ML-r2SCAN predicts that Ti₆SnC₄ in No. 63 has a hyperbolic window width of 0.000 eV.
ML-r2SCAN predicts that NiIrSn4 in P4/mmm has a hyperbolic window width of 0.000 eV.
ML-r2SCAN predicts that Sr₂RhMg₂ in No. 12 has a hyperbolic window width of 0.000 eV.
ML-r2SCAN predicts that ZnRh₃Al₂ in No. 123 has a hyperbolic window width of 0.000 eV.
ML-r2SCAN predicts that InGeSi in No. 164 has a hyperbolic window width of 0.001 eV.
ML-r2SCAN predicts that Ga2RhBi in P4/mmm has a hyperbolic window width of 0.000 eV.
ML-r²SCAN+rVV10 predicts that BaZnFrBi2 in C2/m has a hyperbolic window width of 0.080 eV.
ML-r2SCAN predicts that Sr₃Ho₄IrRh₉Pb₁₃ in No. 62 has a hyperbolic window width of 0.000 eV.
ML-r2SCAN gives AgAuCu6 in P-3m1 a hyperbolic window width of 0.000 eV.
ML-r2SCAN gives LaPdAu2 in P4/mmm a hyperbolic window width of 0.000 eV.
ML-r2SCAN gives Ni₄Ge₃Sn in No. 6 a hyperbolic window width of 0.000 eV.
ML-r2SCAN gives Ni2GaSe3 in Cc a hyperbolic window width of 0.000 eV.
ML-r2SCAN predicts that Ag5Cu3 in Cmmm has a hyperbolic window width of 0.000 eV.
ML-r2SCAN predicts that Zn6Co7Ni19Pd21Rh in Cm has a hyperbolic window width of 0.000 eV.
ML-r2SCAN predicts that CaPdAuGa2 in I-4m2 has a hyperbolic window width of 0.000 eV.
ML-r2SCAN predicts that SrPd₂Si₂ in No. 15 has a hyperbolic window width of 0.000 eV.